Rough figures, taken from calculations and perturbed at random

| Formula | Space group | Case | Functional | Remark | Result |
|---|---|---|---|---|---|
| LaAlO3 | R-3c | Ga migration by the interstitial mechanism, rhombohedral, charge +1 | approximate HSE06 | - | migration barrier (in all three dimensions) 1.37 eV |
| HfZrO4 | Pc | La on Zr's site next to Sr on Hf's site, an ordered alloy | approximate HSE06 | - | binding energy (positive if they attract) (between neutral defects) 0.71 eV |
| m-HfO2 | - | C–Si defect pair (CO–SiHf) | approximate HSE06 | - | binding energy (positive if they attract) (C_O(+4) + Si_Hf(0) → C_O–Si_Hf(+4)) 3.06 eV |
| romarchite (SnO) | - | Ga–vacancy defect pair (GaSn–VSn) | approximate HSE06 | - | binding energy (positive if they attract) (Fermi level at the valence band's top) 0.32 eV |
| α-quartz GeO2 | P3121 | N on O's site next to a vacancy of O | approximate HSE06 | N_O–v_O(0) has rearranged away from the named sites; N_O–v_O(-1) has rearranged away from the named sites | transition level above valence band (0/-1) 4.54 eV |
| wurtzite BeO | P63mc | H interstitial migration, q=+1 | approximate r2SCAN | - | migration barrier (within the (0 0 1) plane) 0.95 eV |
| C | Fd-3m | S–S defect pair (SC–SC) | approximate HSE06 | - | binding energy (positive if they attract) (between neutral defects) 1.41 eV |
| orthorhombic NiSi | Pnma | vacancy-mediated Mo diffusion on the Ni sublattice | approximate r2SCAN | - | migration barrier (along [0 1 0]) 2.3 eV |